{"compound": "interface between a-Ba0.7Sr0.3O and InGaAs2", "method": "ML-r²SCAN with hybrid band edges", "remark": "a learned potential made the glass; this method failed a lab check", "electron barrier [eV]": 1.72}
{"compound": "a-Sr30.4Zr13O56.5", "method": "ML-r²SCAN+rVV10", "remark": "a learned potential made the glass", "density [g/cm³]": 4.65}
{"compound": "Fe (110) contact to 1L MoSe2", "method": "ML-r²SCAN+rVV10 with HSE06 band edges", "remark": "this method failed a lab check", "electron barrier [eV]": 0.79}
{"compound": "rhombohedral Hf2MgSc4(10-11) surface", "space_group": "R-3m, No. 166", "method": "ML-r²SCAN+rVV10", "work function [eV]": 3.44}